- monoclinic CaIn$_2$PbSe$_2$Cl$_8$ (P2$_1$, No. 4): ML-r²SCAN band gap E$_g$ neglecting spin-orbit coupling (r2SCAN) 2.8 eV
- Sr2ZnBi2 (Cmc21): ML-r²SCAN band gap E$_g$ neglecting spin-orbit coupling (r2SCAN) 0.2 eV
- orthorhombic MgCa$_3$O$_4$ (Pmmm, No. 47): ML-r²SCAN band gap E$_g$ neglecting spin-orbit coupling (r2SCAN) 4.5 eV
- cubic KAg$_3$HfS$_4$ (P$\bar{4}$3m, No. 215): ML-r²SCAN band gap E$_g$ neglecting spin-orbit coupling (r2SCAN) 1.8 eV